Machine-learning estimates, not calculations

compound, symmetry, case, functional, remark, result
4H-SiC, P63mc, interstitial Cr next to interstitial Cu, estimated hybrid DFT (HSE06), shallow levels aren't counted, transition level above valence band (+2/+1) 1.62 eV
ordered Hf0.5Zr0.5O2, Pc, "Be-F pair (Be_Zr–F_i), ordered alloy phase", ML-predicted hybrid DFT (HSE06), shallow levels aren't counted, transition level above valence band (-1/-3) 2.03 eV
monoclinic Ga2O3, -, vacancy-O pair (V_Ga–O_i), estimated hybrid DFT (HSE06), shallow levels aren't counted, transition level above valence band (+1/0) 1.58 eV
hexagonal BN, -, Cl-vacancy pair (Cl_N–V_N), surrogate hybrid DFT (HSE06), shallow levels aren't counted, transition level above valence band (0/-1) 4.79 eV